Approximate values from a learned model for known or invented materials (not simulated directly).

formula  space group  functional  result
Ti2PbB  P63/mmc  ML-DFT (r2SCAN)  predicted bandgap 0.00 eV
Ni7RhGe8  P-1  ML-DFT (r2SCAN)  bulk elastic modulus 152 GPa